Within ML-DFT-r2SCAN, InNi6Ta (space group P4/mmm) is found to have a states at the Fermi level of 0.150 per eV per atom.
BiY6P3Se2 (space group C2/m) was studied in ML-r2SCAN+rVV10, where its states at the Fermi level equals 0.297 per eV per atom.
Y6Al2VZn7 (space group I41/a) was studied in ML-DFT-r2SCAN, where its states at the Fermi level equals 0.527 per eV per atom.
Cu4Ga4ZnMg25Sr (space group C2/m) was studied in ML-DFT-r2SCAN, where its states at the Fermi level equals 0.317 per eV per atom.
Mn6AlSnB2 (space group Cmcm) was studied in ML-DFT-r2SCAN, where its states at the Fermi level equals 0.427 per eV per atom.
Mo3SrSe3 (space group P6_3/m) was studied in ML-r2SCAN+rVV10, where its states at the Fermi level equals 0.146 per eV per atom.
Zn2Sr6N (space group P2_1/c) was studied in ML-DFT-r2SCAN, where its states at the Fermi level equals 0.590 per eV per atom.
Ca2Al7 (space group P-31m) was studied in ML-DFT-r2SCAN, where its states at the Fermi level equals 0.395 per eV per atom.
Within ML-r2SCAN+rVV10, PtLa4SeS2 (space group P2/m) is found to have a states at the Fermi level of 0.639 per eV per atom.
Within ML-DFT-r2SCAN, TcMgB4 (space group Cmmm) is found to have a states at the Fermi level of 0.228 per eV per atom.
InMoPtSn (space group Pmmm) was studied in ML-DFT-r2SCAN, where its states at the Fermi level equals 0.411 per eV per atom.
Within ML-DFT-r2SCAN, Pt11Pd14Mo5Ni2 (space group I4/mmm) is found to have a states at the Fermi level of 0.80 per eV per atom.